Properties predicted by machine learning for real and hypothetical materials (not simulated directly):

* Nb₃SBr₇ in P3m1, Se incorporated on the Br sublattice (SeBr): ML-r2SCAN+rVV10 with HSE06 band edges (remark: further charges may be stable) (0/+) donor level above the valence band 0.14 eV